rhombohedral La20Pb9C3 in No. 166 by ML-r2SCAN => plasma frequency 1.4 eV
amorphous (HfO2)0.78(MgO)0.12(TeO2)0.1 by ML-r²SCAN with HSE06's shift (remark: a learned potential made the glass; this method failed a lab check) => estimated Tauc gap 4.6 eV
hexagonal Ca2Ru2PtAs3 in No. 194 by ML-r2SCAN => plasma frequency 3.5 eV
HfAl8C7 in R3m by ML-r2SCAN => shear modulus 120 GPa
Ba3MgTe2S3 in P21, (001) surface by ML-r²SCAN+rVV10 => ionization energy 3.6 eV
tetragonal AlTi3O8 in No. 99 by ML-r²SCAN+U => bulk modulus 199 GPa
orthorhombic LaAuZn2Ga in No. 44 by ML-r2SCAN => plasma frequency 5.2 eV
orthorhombic NbO2F in No. 59 by ML-r2SCAN => bulk modulus 99 GPa
Au(001) on a CaMoO4(112) substrate by ML-r²SCAN+rVV10 with HSE06 band edges => electron barrier 1.3 eV
Sn(101)/monolayer α-In2Se3 (octahedral In down) by ML-r²SCAN+rVV10 => unrelaxed work of separation 0.5 J/m²
orthorhombic Al2SeF4 in No. 65 by ML-optB86b-vdW => formation energy -2.9 eV per atom
triclinic Ca7Ni3Ir6O24 in No. 1 by ML-r2SCAN => formation energy -1.8 eV per atom
amorphous (Al2O3)0.72(La2O3)0.15(ZrO2)0.131 by ML-r²SCAN+rVV10 (remark: a learned potential made the glass) => formation energy -3.4 eV/atom
amorphous Zn24Se3S73 by ML-r²SCAN+rVV10 (remark: a learned potential made the glass) => formation energy -0.3 eV/atom
Ca2YTeO6 in P21/c by ML-HSE06 => estimated band gap 0.3 eV
tetragonal Sr2Pt3Pd4Au in No. 115 by ML-r2SCAN => plasma frequency 3.4 eV
interface of AlxGa1−xN (x = 0.875) with In0.0625Al0.0625Ga0.875N, (0001) orientation, at the in-plane lattice constant of GaN by ML-HSE06 with spin–orbit coupling (remark: this method failed a lab check) => hole barrier from the first layer into the second -0.5 eV
monoclinic Cu2HgGeSe3S in No. 8 by ML-HSE06 => formation energy -0.4 eV per atom
amorphous (HfO2)0.85(GeO2)0.15 by ML-r²SCAN+rVV10 (remark: a learned potential made the glass) => formation energy -3.4 eV/atom
(Al,Rb)O_x-inserted amorphous SiO2/HfO2 (inserted cations: 75% Al, 25% Rb) by ML-r2SCAN (remark: a learned potential made the glass; this method failed a lab check; the HfO2 is largely crystalline) => threshold shift -0.57 V
NiPt3 in P63/mmc by ML-r2SCAN => bulk modulus 242 GPa
interface of Ca0.5Pb0.5Zr0.75Sn0.25O3 with LaYO3, (001) orientation, at the in-plane lattice constant of Ba0.5Pb0.5ZrO3 by an ML model of a dielectric-dependent hybrid with spin–orbit coupling (remark: this method failed a lab check) => hole barrier from the first layer into the second 0.8 eV
PbO(100)/Cs2TeCl6(111) interface by ML-r²SCAN+rVV10 with HSE06 band edges => valence offset (film less substrate) 1.2 eV
KTP-type RbSnO(AsO4) by ML-r2SCAN => estimated band gap 3.2 eV
tetragonal Ba2TiO4 in No. 139 by ML-G0W0 with spin-orbit coupling => estimated band gap 3.7 eV
cubic MgH2PbBr4F4 in No. 198 by ML-r2SCAN => formation energy -1.7 eV per atom
amorphous W11C47N9H33 (mass density 2.224 g cm⁻³) by ML-r²SCAN+rVV10 (remark: a learned potential made the glass) => Young's modulus 205 GPa
Cu2CdGeSeS3 in C2, temperature: 300 by ML-r2SCAN => mean lattice thermal conductivity with one isotope of each element at 300 K by the Boltzmann equation in r2SCAN 4 W/(m K)
Mn6AgBi4Sb3S2 in P3m1, (10-12) surface by ML-r²SCAN+rVV10 => surface energy 0.6 J/m²
rhombohedral GeAsTe3 in No. 148, antisite As on the Te sublattice by ML-DD-RSH-CAM (remark: further charges may be stable) => transition level above valence band (+1/0) 0.0 eV
monoclinic CaYCuS3 in No. 11 by ML-r²SCAN+rVV10 (remark: without LO-TO splitting) => highest zone-center phonon 315 cm⁻¹
Sc12Mg3Zr in P4/mmm by ML-r2SCAN => bulk modulus 54 GPa